Surrogate-model predictions

Crystal & Method & Remark & Work per unit area to separate the interface into two free surfaces [J m⁻²] \\
\hline
LaZn₅(0001)/ScPt(111) junction & estimated r²SCAN+rVV10 & - & 2.75 \\
Nb₅Ge₃(110)/MgPd(110) junction & estimated r²SCAN+rVV10 & - & 2.79 \\
InAs(110)/GeS(100) junction & estimated r²SCAN+rVV10 & - & 0.34 \\
I4/mcm CuAl2(110) on R-3m Ba3As2O8(0001) & estimated r²SCAN+rVV10 & this method failed a lab check: work of separation & 0.78 \\
In(110)/NbTe₂(101̄) junction & estimated r²SCAN+rVV10 & - & 0.63 \\
ScB₂(101̄1)/NiAl(110) junction & estimated r²SCAN+rVV10 & - & 3.23 \\
P4/nmm LaCuOS(001) on Fd-3m Si(100) & estimated r²SCAN+rVV10 & - & 2.55 \\
Ta₂Ni(110)/TaO₂(101) junction & estimated r²SCAN+rVV10 & - & 3.67 \\